Properties predicted by machine learning for real and hypothetical materials (not first-principles results).

| Formula | Symmetry | Theory | Highest longitudinal phonon frequency at gamma [cm-1] |
|---|---|---|---|
| CsNaTe | P4/nmm | ML-r2SCAN | 182 |
| orthorhombic Ag3NiAl4TeS7 | P2_12_12_1, No. 19 | ML-r2SCAN | 498 |
| Te6O11Br2 | Cmcm | ML-r2SCAN | 814 |
| rhombohedral sodium indate | R-3m, No. 166 | ML-r2SCAN | 562 |
| tetragonal Hg3ThK6Te10P4 | P4/nmm, No. 129 | ML-r²SCAN+rVV10 | 410 |
| CaMg5N4 | P-3m1 | ML-r²SCAN+rVV10 | 690 |
| InAl3Te6 | P1 | ML-r²SCAN+rVV10 | 358 |
| monoclinic TlZnSiO4Cl | P2_1/c, No. 14 | ML-r2SCAN | 1065 |
| MnAl2SeS3 | P1 | ML-r2SCAN | 481 |
| Gd3AlO6 | Cmc21 | ML-r2SCAN | 770 |
| monoclinic Mn2BiP3S12 | C2/c, No. 15 | ML-r²SCAN+U | 628 |
| Sr2FeAlO5 | Ima2 | ML-r²SCAN+U | 882 |